# A fitted model's guesses for materials that may not exist

amorphous Si96La4 oxide was studied in an ML model of a learned potential, where its density (d) equals 2.3 g/cm³.
amorphous Y42Al36As22 oxide was studied in an ML model of a learned potential, where its density (d) equals 4.2 g/cm³.
non-crystalline Ge–As–Se–S (23 at.% Ge, 35 at.% As, 27 at.% Se and 15 at.% S) was studied in an ML model of a learned potential, where its density (d) equals 4.1 g/cm³.
Within an ML model of a learned potential, non-crystalline Si-Al-O-N (cation ratio Si:Al = 64:36, N/(N+O) = 0.2) is found to have a density (d) of 2.6 g/cm³.
amorphous Ge55Al28Sc17 oxide was studied in an ML model of a learned potential, where its density (d) equals 3.5 g/cm³.
non-crystalline Si-Sr-O-N (cation ratio Si:Sr = 70:30, N/(N+O) = 0.22) was studied in an ML model of a learned potential, where its density (d) equals 3.2 g/cm³.
Within an ML model of a learned potential, non-crystalline Si-Sc-Ta-O-N (cation ratio Si:Sc:Ta = 72:22:6, N/(N+O) = 0.07) is found to have a density (d) of 2.9 g/cm³.
Within an ML model of a learned potential, non-crystalline Ge–Te–Se–S (20 at.% Ge, 11 at.% Te, 36 at.% Se and 33 at.% S) is found to have a density (d) of 3.5 g/cm³.